Estimates, from a fitted model

# ML-estimated Debye temperature θ_D [K]; ML-estimated formation enthalpy [eV/atom]; ML-estimated heat conductivity [W/(m K)]; ML-estimated modulus of compression [GPa]; ML-estimated melting point [kelvin]
LaOSi is 371, -2.39, 3.27, 88, 1900
ErCrSi is 330, -0.57, 4.93, 95, 1900
Eu₃Al₄Ni₄ is 283, -0.49, 15.8, 69, 1300
LuMgNi₄ is 343, -0.39, 25.5, 137, 1500
EuHO is 309, -2.14, 3.27, 56, 1400
Ti15Tl6NbV6In3 is 295, -0.16, 3.05, 120, 1500
KFeAsHO₅ is 392, -1.64, 2.93, 55, 1000
Zr₀.₈Ti₀.₂Zn₂ is 338, -0.38, 18.8, 108, 1400
PrSiSb₃ is 213, -0.58, 7.8, 58, 1200
YNiZn (space group Pnma) is 284, -0.42, 19.9, 84, 1200
B₂CIr₂Lu (space group I4/mmm, tetragonal) is 298, -0.55, 21.8, 246, 2200
SrNbSe3 is 204, -1.45, 1.11, 56, 1500
Ta₀.₀₈Zr₀.₉₂ is 222, -0.04, 11.3, 92, 1800
KCu₄Sb₂ is 201, -0.17, 15.0, 47.9, 980
Sr3Na6Zn6P2As6 is 290, -0.69, 1.49, 42.9, 1300
TiRh₂Ge is 344, -0.84, 6.4, 208, 1900